Machine-learning estimates, not calculations

With ML-r2SCAN+rVV10, we obtain for P6_3/mmc Ti2AlC (0001)/Pnma CaTiO3 (001) (remark: this method failed a lab check: work of separation) an interfacial work of separation of 2.72 J/m².
Calculations on P-62m TaN (10-11)/I-42d AgAlSe2 (110) with ML-r2SCAN+rVV10 (remark: this method failed a lab check: work of separation) yield an interfacial work of separation of 1.65 J/m².
With ML-r2SCAN+rVV10, we obtain for the Sr (111)/Ta2O5 (111) interface (remark: this method failed a lab check: a work of adhesion's change between two substrates) an interfacial work of separation of 1.57 J/m².
Calculations on Sc(0001) on TiSi2(001) (C54 structure) with ML-r2SCAN+rVV10 (remark: this method has passed no lab check, and failed one on pairs that react) yield an interfacial work of separation of 3.37 J/m².